A fitted model's guesses for real and hypothetical materials (not first-principles results)

[ML-RPBE] Pr-Pt-Nb compound PrPtNb (P-62m), (11-21) surface: RPBE-calculated adsorption energy E_ads for CH3 = 0.14 eV
[ML-RPBE] niobium germanide (Nb5Ge2) (C2/c), (001) surface: RPBE-calculated nitrogen adsorption energy ΔE_N* = -2.10 eV
[an ML model of the study of adsorption in HSE06+D4 (starting from r²SCAN+rVV10's structures)] magnesium cadmium sulfide (Mg2CdS3) (Cc), (001) surface: S* adsorption energy ΔE_ads (hybrid DFT, HSE06+D4) = 0.61 eV
[ML-RPBE] Nb21Ga12Co4W3 (Amm2), (001) surface: RPBE-calculated hydrogen adsorption energy ΔE_H* = -0.88 eV
[ML-DFT (r2SCAN)] bismuth zirconium telluride (BiZr9Te17) (P3m1), (10-10) surface: F adsorption energy (r2SCAN) = -2.24 eV
[ML-RPBE] Zr-Zn compound ZrZn (R-3m), (0001) surface: RPBE-calculated hydrogen adsorption energy ΔE_H* = -0.67 eV
[ML-RPBE] Zr-Co-Pt-Bi compound Zr2Co2Pt3Bi7 (Pmmn), (110) surface: RPBE-calculated nitrogen adsorption energy ΔE_N* = 0.07 eV
[ML-RPBE] Y-Ni-Zn compound YNiZn (P-62m), (10-11) surface: RPBE-calculated adsorption energy E_ads for CO = -1.76 eV
[ML-RPBE] Bi3Mn3O11 (Pn-3), (111) surface: RPBE-calculated chlorine adsorption energy ΔE_Cl* = 0.40 eV
[an ML model of the study of adsorption in HSE06+D4 (starting from r²SCAN's structures)] neodymium aluminum cobalt oxide (Nd2AlCoO6) (Pnma), (1-12) surface: OH adsorption energy (HSE06+D4) = 0.13 eV
[ML-RPBE] sodium scandium telluride (NaSc2Te4) (R-3m), (02-21) surface: RPBE-calculated hydrogen adsorption energy ΔE_H* = 0.05 eV
[an ML model of the study of adsorption in HSE06 (starting from r²SCAN's structures)] Re5Ni3 (P63/mcm), (10-10) surface: O adsorption energy (HSE06) = -1.13 eV